Surrogate-model predictions

ML-predicted r2SCAN+rVV10 predicts that titanium disilicide (001) (Fddd)/HfSiS (001) has a work per unit area to separate the interface into two free surfaces of 0.91 J/m^2. ML-predicted r2SCAN+rVV10 predicts that C2/m NbSb2(001) on Cmc21 Y3GaO6(110) (remark: this method failed a lab check: work of separation) has a work per unit area to separate the interface into two free surfaces of 1.41 J/m^2. ML-predicted r2SCAN+rVV10 gives Pnma GaO2H(100) on F-43m CdSe(110) a work per unit area to separate the interface into two free surfaces of 0.56 J/m^2. ML-predicted r2SCAN+rVV10 predicts that copper (110)/YCu5 (0001) has a work per unit area to separate the interface into two free surfaces of 3.32 J/m^2. ML-predicted r2SCAN+rVV10 gives Ru2Si (001)/niobium monoboride (111) a work per unit area to separate the interface into two free surfaces of 4.57 J/m^2. ML-predicted r2SCAN+rVV10 predicts that cadmium (10-11)/rock-salt niobium nitride (100) has a work per unit area to separate the interface into two free surfaces of 1.13 J/m^2. ML-predicted r2SCAN+rVV10 predicts that Pnma MoGe2(001) on P63mc ZnO(10-10) (remark: this method failed a lab check: work of separation) has a work per unit area to separate the interface into two free surfaces of 1.64 J/m^2. ML-predicted r2SCAN+rVV10 predicts that F-43m ScAuSn(110) on Pnma YScO3(001) has a work per unit area to separate the interface into two free surfaces of 1.66 J/m^2.